Learned estimates of DFT results for materials that may not exist

| Crystal | Space group | Method | Remark | Estimated least direct gap [eV] |
|---|---|---|---|---|
| Sr3YFeS6 | R-3c | ML-DFT-HSE06 | - | 2.09 |
| TbV2O6 | P-31m | ML-DFT-HSE06 | 4f levels left out | 1.90 |
| C18H14Br4Os2O6 | P-1 | ML-r²SCAN+rVV10 | - | 2.00 |
| GeS2 (germanium disulphide) | P31m | ML-r²SCAN+D4 | - | 1.44 |
| BaTl4PbS9 | R3m | ML-HSE06+D3 | - | 0.83 |
| EuCuIO6 | P1 | ML-DFT-r2SCAN | - | 0.20 |
| Cd2ScPaO6 | R3 | ML-DFT-r2SCAN | - | 3.27 |
| ordered Mg0.5Zn0.5Se | P1 | ML-DFT-HSE06 | - | 2.94 |